Values estimated by a neural network for real and hypothetical materials.

With an ML model of a dielectric-dependent hybrid + spin-orbit coupling, we obtain for β-Al1.5In0.5O3/β-In0.25Ga1.75O3 on β-In0.25Al1.75O3(−201) (remark: this method failed a lab check) a hole barrier from the first layer into the second of -0.19 eV.

With an ML model of a dielectric-dependent hybrid + spin-orbit coupling, we obtain for the CaSnO3–LaAlxY1−xO3 (x = 0.25) heterointerface (substrate: PbZrO3(001)) (remark: this method failed a lab check) a hole barrier from the first layer into the second of -0.65 eV.

Calculations on the β-(AlxGa1−x)2O3 (x = 0.125)–β-(InxGa1−x)2O3 (x = 0.25) heterointerface (substrate: β-Al1.5Ga0.5O3(−201)) with an ML model of a dielectric-dependent hybrid + spin-orbit coupling (remark: this method failed a lab check) yield a hole barrier from the first layer into the second of -0.40 eV.

With an ML model of a dielectric-dependent hybrid + spin-orbit coupling, we obtain for the KTaxNb1−xO3 (x = 0.5)–SrHfO3 heterointerface (substrate: LaAl0.75Ga0.25O3(001)) (remark: this method failed a lab check) a hole barrier from the first layer into the second of 0.11 eV.